Estimated by a model fitted to DFT

Crystal & Space group & System & Functional & Remark & Result \\
\hline
rhombohedral LiTaO3 & - & vacancy-mediated bromine diffusion on the oxygen sublattice, charge state +3 & ML-r2SCAN & - & migration barrier 2 eV \\
In1 P1 & - & tantalum-oxygen pair (Ta_In–O_i) & ML-HSE06 & shallow levels aren't counted & trap level Et − Ev (+/2+) 0.99 eV \\
O1 Zn1 & - & copper-germanium pair (CuZn–GeZn) & ML-predicted HSE06 & shallow levels aren't counted & trap depth Ec − Et (+/2+) 0.64 eV \\
Al2O3 & R-3c & Sb migration by the interstitial mechanism, corundum, charge +3 & ML-predicted HSE06 & - & migration barrier 3.15 eV \\
zinc-blende SiGe & F-43m & Mn on Ge's site next to a vacancy of Si, an ordered alloy & ML-HSE06 & - & E_bind for neutral pair from neutral constituents (positive if bound) 1.5 eV \\
4H-SiC & #186 & beryllium-potassium pair (BeSi–KC) & ML-HSE06 & - & E_bind for (Be_Si–K_C)⁺ from Be_Si⁻ + K_C²⁺ (positive if bound) 4.21 eV \\
C & #227 & barium-platinum pair (BaC–PtC) & ML-estimated HSE06 & shallow levels aren't counted & trap level Et − Ev (-/0) 3.39 eV \\
Co & P63/mmc & Hf migration by the vacancy mechanism, hcp, on Co's site, paired with a vacancy of Co & ML-predicted r2SCAN & - & migration barrier 1.06 eV \\
MgO & Fm-3m & As on O's site next to Sc on Mg's site & ML-estimated HSE06 & shallow levels aren't counted & trap level Et − Ev (0/+) 2.4 eV \\
α-quartz SiO2 & P3221 & F on O's site next to interstitial N & ML-estimated HSE06 & - & E_bind for (F_O–N_i)³⁺ from F_O⁺ + N_i²⁺ (positive if bound) -1.54 eV \\
B1 N1 & #216 & tin-copper pair (Sn_B–Cu_i) & estimated HSE06 & shallow levels aren't counted & trap depth Ec − Et (0/2+) 2.31 eV \\
monoclinic ZrO2 & P21/c & C on Zr's site next to Si on Zr's site & ML-predicted HSE06 & - & E_bind for (C_Zr–Si_Zr)⁵⁻ from C_Zr⁴⁻ + Si_Zr⁻ (positive if bound) 0.64 eV \\
rutile SnO2 & - & calcium-gallium pair (CaSn–GaSn) & surrogate HSE06 & shallow levels aren't counted & trap level Et − Ev (0/+) 0.44 eV \\
beta-Ga2O3 & C2/m & As on Ga's site next to Mg on Ga's site & ML-HSE06 & - & E_bind for (As_Ga–Mg_Ga)⁺ from As_Ga²⁺ + Mg_Ga⁻ (positive if bound) 0.97 eV \\
Si & - & indium-oxygen pair (InSi–OSi) & estimated HSE06 & shallow levels aren't counted & trap level Et − Ev (0/+) 0.67 eV \\
2H-MoS2 & P63/mmc & Nb on Mo's site next to a vacancy of Mo & ML-predicted HSE06 & - & E_bind for Fermi level at the valence band maximum (positive if bound) 0.34 eV \\
HfO2 & Pca21 & O on Hf's site next to interstitial O & estimated HSE06 & - & E_bind for (O_Hf–O_i)⁶⁻ from O_Hf⁴⁻ + O_i²⁻ (positive if bound) 0.4 eV \\
diamond-cubic Ge & Fd-3m & Sn on Ge's site next to interstitial F & ML-predicted HSE06 & shallow levels aren't counted & trap level Et − Ev (-/+) 0.12 eV \\
SnO & P4/nmm & Be migration by the interstitial mechanism, tetragonal, charge +2 & estimated HSE06 & - & migration barrier 0.8 eV \\
rutile GeO2 & #136 & lanthanum-nitrogen pair (La_Ge–N_i) & ML-predicted HSE06 & shallow levels aren't counted & trap level Et − Ev (-/0) 2.55 eV \\
Al1 As1 & - & scandium-vacancy pair (ScAl–VAs) & surrogate HSE06 & - & E_bind for (Sc_Al–Vac_As)²⁻ from Sc_Al⁰ + Vac_As⁻ + e⁻ (positive if bound) 0.86 eV \\
zinc-blende BAs & - & tantalum interstitial migration, charge state +4 & surrogate r2SCAN & - & migration barrier 2.69 eV \\
rutile TiO2 & #136 & hafnium-hydrogen pair (Hf_Ti–H_i) & ML-predicted HSE06 & - & E_bind for neutral pair from neutral constituents (positive if bound) -0.08 eV \\
ZrSiO4 & I41/amd & Cd on Zr's site next to a vacancy of Zr & ML-HSE06 & - & E_bind for (Cd_Zr–Vac_Zr)⁰ from Cd_Zr⁻ + Vac_Zr⁺ (positive if bound) 1.02 eV \\
ordered Hf0.5Zr0.5O2 & #7 & arsenic-tantalum pair (AsHf–TaZr), an ordered alloy & ML-predicted HSE06 & - & E_bind for (As_Hf–Ta_Zr)⁴⁻ from As_Hf³⁻ + Ta_Zr⁻ (positive if bound) 0.17 eV \\
Se1 Zn1 & - & ruthenium interstitial migration, charge state 0 & estimated r2SCAN & - & migration barrier 0.77 eV \\
zinc-blende ZnS & - & gallium-tin pair (GaZn–SnZn) & ML-HSE06 & - & E_bind for Fermi level in the middle of the gap (positive if bound) -0.29 eV \\
Al1 N1 & - & gallium-hydrogen pair (Ga_Al–H_i) & ML-HSE06 & - & E_bind for (Ga_Al–H_i)⁻ from Ga_Al⁰ + H_i⁻ (positive if bound) 0.06 eV \\
2H-WSe2 & #194 & fluorine-rhenium pair (FSe–ReW) & estimated HSE06 & - & E_bind for (F_Se–Re_W)⁺ from F_Se⁰ + Re_W⁺ (positive if bound) 0.11 eV \\
Ga1 P1 & - & silver-vacancy pair (AgGa–VP) & ML-estimated HSE06 & - & E_bind for (Ag_Ga–Vac_P)²⁻ from Ag_Ga²⁻ + Vac_P⁰ (positive if bound) 1.41 eV \\
fluorite-type CaF2 & - & vacancy-mediated silicon diffusion on the calcium sublattice, charge state 0 & ML-estimated r2SCAN & - & migration barrier 2.07 eV \\
hafnon (HfSiO4) & - & nitrogen-titanium pair (NO–TiHf) & surrogate HSE06 & shallow levels aren't counted & trap level Et − Ev (2+/3+) 1.14 eV \\